Approximate values from a learned model for materials that may not exist (not simulated directly).

When amorphous Si₀.₉₃Y₀.₀₇O₀.₅₇N₀.₉₃ is calculated with ML-r2SCAN (remark: a learned potential made the glass), the static dielectric constant ε_0 is 8.

When the (114) surface of Cs2CoF4 (I4/mmm) is calculated with ML-r2SCAN, the ionization potential is 3.4 eV.